Surrogate-model predictions

formula & functional & remark & W$_{sep}$ [J/m^2] \\
\hline
hexagonal BN(0001)/trigonal CaCd$_{2}$As$_{2}$(0001) junction & surrogate r²SCAN+rVV10 & - & 0.34 \\
CoAl(110) on top of Sn-terminated CaSnO$_{3}$(010) (orthorhombic perovskite type) & surrogate r²SCAN+rVV10 & this method failed a lab check: a work of adhesion's change between two substrates & 2.14 \\
cubic ScF$_{3}$(100)/cubic KF(100) junction & surrogate r²SCAN+rVV10 & - & 0.54 \\
Cmcm Ta3N5(001) on P21 Te2O5(001) & surrogate r²SCAN+rVV10 & - & 1.29 \\